compound & symmetry & case & functional & remark & result \\
\hline
rhombohedral SrCN$_2$ & R$\bar{3}$m & Y dopant on a Sr site & ML-DFT-HSE06 & further charges may be stable & ε(0/-) − E$_v$ 4.3 eV \\
Sc10Se19 & P42/n & - & ML-DFT-r2SCAN & - & ε$_s$ 33 \\
SiGe (001)/Sc$_2$Pt interface & - & - & ML-r²SCAN with HSE06 band edges & this method failed a lab check & Φ$_{Bn}$ 0.3 eV \\
triclinic C$_{31}$H$_{32}$BrN$_3$O$_3$ & P1 & - & ML-r²SCAN+rVV10 & - & estimated energy gap 3.1 eV \\
amorphous SiO2/HfO2 with an oxide layer of 75% Gd and 25% Nd & - & - & ML-DFT-r2SCAN & a learned potential made the glass; this method failed a lab check; the HfO2 is largely crystalline & V$_t$ shift -0.48 V \\
orthorhombic Cs$_2$HgPb(221) & Cmcm & from the bulk band edges & ML-DFT-r2SCAN & - & ionization energy 2.2 eV \\
Rb2Bi(IO3)5 & Aem2 & - & ML-DFT-r2SCAN & - & valence-band hole effective mass 4 m₀ \\
orthorhombic Na$_2$Ti$_2$Sn$_8$Pd$_3$ & Fmm2 & - & ML-DFT-r2SCAN & - & ω$_p$ 2.6 eV \\